Surrogate-model predictions

MgAg(100) on HfC(100) by ML-r2SCAN+rVV10 => interface separation energy 2.59 J/m2
Fm-3m ZrN(100) on Pmmn CrSBr(001) by ML-r2SCAN+rVV10 (remark: this method failed a lab check: work of separation) => interface separation energy 0.65 J/m2
TiIr3(111) on Sn(110) by ML-r2SCAN+rVV10 => interface separation energy 3.09 J/m2
Sc(0001) on V2C(111) (ζ-Fe2N structure) by ML-r2SCAN+rVV10 (remark: this method has passed no lab check, and failed one on pairs that react) => work of interfacial separation per unit area 3.6 J/m2
TiAlN2(001) [rock salt (100)] on NbIr(101) by ML-r2SCAN+rVV10 => interface separation energy 3.67 J/m2
MoSe2(0001) on CuScS2(11-20) by ML-r2SCAN+rVV10 => interface separation energy 0.41 J/m2
I41/amd Mg2NF(001) on Fm-3m CoO(100) by ML-r2SCAN+rVV10 => interface separation energy 2.35 J/m2
RbLuS2(0001) on tetragonal PbTiO3(100) by ML-r2SCAN+rVV10 => interface separation energy 0.34 J/m2